Within ML-DFT-r2SCAN, Li₅Cu₄As₃S₉ (#194) is found to have a G of 22.1 GPa.
Within ML-DFT-r2SCAN, NiIrGe2 (Pmc21) is found to have a plasma frequency ωp of 3.53 eV.
Fm-3m Al(111) on Fm-3m Li2Se(110) was studied in ML-r2SCAN+rVV10 (remark: this method failed a lab check), where its work of interfacial separation equals 0.47 J/m^2.
the In₀.₁₂₅Ga₀.₈₇₅As₀.₁₂₅Sb₀.₈₇₅/Ga₀.₂₅Al₀.₇₅As heterojunction, strained to GaSb (001) was studied in ML-HSE06 + SOC (remark: this method failed a lab check), where its band offset VBM(In₀.₁₂₅Ga₀.₈₇₅As₀.₁₂₅Sb₀.₈₇₅) − VBM(Al₀.₇₅Ga₀.₂₅As) equals 0.64 eV.